| compound | space group | functional | result |
|---|---|---|---|
| monoclinic Ni15B16Sb | Cm | ML-r²SCAN | cell volume per atom 8.7 Å^3/atom |
| orthorhombic Sr6Ag5In | Cmmm | ML-r²SCAN | speed of sound (transverse waves) 1.7 km s⁻¹ |
| monoclinic In2Bi5As3Pb10 | Pm | ML-r²SCAN+rVV10 | interband part of Im ε(ω) at a photon energy of 5 eV 4.0 |
| Sr3LaIn4 | P4/mmm | ML-r²SCAN | interband part of Im ε(ω) at a photon energy of 1 eV 23 |
| TaAs3 | C2/m | ML-r²SCAN+rVV10 | average phonon frequency 182 cm^-1 |
| tetragonal Fr3AlH5 | P4/mbm | ML-r²SCAN | effective mass of electrons along the crystallographic c axis 0.5 m_0 |
| rhombohedral LiIn(SO4)2 | R-3 | ML-r²SCAN shifted to the HSE06 gap | direct absorption onset at α = 10 μm⁻¹ 7.3 eV |
| InGaP (18.75% In)/ZnSe interface on a (001) InP substrate | - | ML-HSE06 + spin-orbit coupling | estimated energy gap of the first layer 1.1 eV |
| orthorhombic Gd3PdGa3 | Imm2 | ML-r²SCAN | current spin polarization 5 % |
| orthorhombic Sr2BiInS5 | Cmc21 | ML-r²SCAN shifted to the HSE06 gap + spin-orbit coupling | static refractive index n(0) 2.6 |
| tetragonal La2Ir3PdGe4 | P-4m2 | ML-r²SCAN | elastic constant C12 102 GPa |
| monoclinic Cr5B2 | C2/c | ML-r²SCAN+rVV10 | net magnetization 0.00 T |